Approximate values from a learned model for real and hypothetical materials (not calculations)

Formula; Method; Mass density [g/cc]
Si–As–Sb–Te glass (8 at.% Si, 18 at.% As, 18 at.% Sb and 56 at.% Te); an ML model of a learned potential; 5.40
Ge–As–Sb–S glass (10 at.% Ge, 61 at.% As, 15 at.% Sb and 14 at.% S); an ML model of a learned potential; 4.71
amorphous Ge59Ga8Te21Se12; an ML model of a learned potential; 5.02
Si–Sb–S glass (10 at.% Si, 12 at.% Sb and 78 at.% S); an ML model of a learned potential; 2.48
SiTaON glass (30.7 at.% Si, 5 at.% Ta, 45 at.% O and 19.3 at.% N); an ML model of a learned potential; 3.35
Ga–Ge–Si–Te–Se glass (7 at.% Ga, 22 at.% Ge, 15 at.% Si, 15 at.% Te and 41 at.% Se); an ML model of a learned potential; 4.27
yttrium scandium silicon oxide glass (Sc/(Y+Sc+Si) = 0.4, Si/(Y+Sc+Si) = 0.18); an ML model of a learned potential; 4.23
silicon aluminum titanium oxide glass (Al/(Si+Al+Ti) = 0.28, Ti/(Si+Al+Ti) = 0.26); an ML model of a learned potential; 2.68